| Crystal | Method | Mass density [g/cc] |
|---|---|---|
| a-As93Sb7 | an ML model of a learned potential | 4.75 |
| amorphous Mg73Se27 oxynitride with 9% N | an ML model of a learned potential | 3.41 |
| amorphous Sc2O3/Y2O3-doped GeO2 (14.3 mol% Sc2O3 and 4.8 mol% Y2O3) | an ML model of a learned potential | 3.77 |
| a-Si0.7Ti0.3O2 | an ML model of a learned potential | 2.53 |
| a-SiO2-MgO-La2O3 (26.9 mol% MgO and 7.5 mol% La2O3, balance SiO2) | an ML model of a learned potential | 3.09 |
| a-Te86Si9Ge5 | an ML model of a learned potential | 5.30 |
| amorphous Si51Ta40Sr9 oxynitride with 35% N | an ML model of a learned potential | 5.08 |
| a-Ge48Te44Sb8 | an ML model of a learned potential | 5.44 |
| a-Te54Se46 | an ML model of a learned potential | 5.20 |
| amorphous Al72Si22Sc6 oxide | an ML model of a learned potential | 2.81 |
| a-La2O3-SiO2-SrO (37.3 mol% SiO2 and 13.4 mol% SrO, balance La2O3) | an ML model of a learned potential | 5.31 |
| amorphous Si65Nb22Mg11Ti2 oxide | an ML model of a learned potential | 2.81 |
| a-Al2O3-Y2O3-SiO2 (27.6 mol% SiO2 and 19.8 mol% Y2O3, balance Al2O3) | an ML model of a learned potential | 3.41 |
| amorphous Si60Y40 oxynitride with 36% N | an ML model of a learned potential | 3.84 |
| a-Si0.75La0.21Sc0.04OxNy (N/(N+O) = 0.22) | an ML model of a learned potential | 3.48 |
| a-Al2O3-Y2O3-SiO2-TiO2 (30.3 mol% Y2O3, 21.8 mol% SiO2 and 10.1 mol% TiO2, balance Al2O3) | an ML model of a learned potential | 3.79 |